Crystal & Symmetry & Theory & States at the Fermi level [per eV per atom] \\
\hline
Y2MgAl3 & Cmmm & ML-r²SCAN & 0.364 \\
NbIn2Sc & I4/mmm & ML-r²SCAN & 0.423 \\
Sn2BiF & R-3m & ML-r2SCAN+rVV10 & 0.209 \\
monoclinic Ag$_{5}$Ca$_{5}$Co$_{2}$Ni$_{3}$ & P2$_{1}$/m & ML-r2SCAN+rVV10 & 0.492 \\
tetragonal FeHfP$_{5}$Ti$_{5}$ & I4/mmm & ML-r²SCAN & 0.507 \\
tetragonal Bi$_{2}$Ga$_{2}$Zn & P4/mbm & ML-r²SCAN & 0.420 \\
NbNi2B2 & Cmc21 & ML-r²SCAN & 0.535 \\
Sr2Zn4In3Sb & P-4m2 & ML-r²SCAN & 0.330 \\